According to ML-r2SCAN with HSE06 band edges, a native oxygen interstitial (O_i) in magnesium metatitanate (R3c) (under the most favorable growth conditions for the defect) (remark: further charges may be stable) has a formation energy with Fermi level in mid gap of 3.39 eV.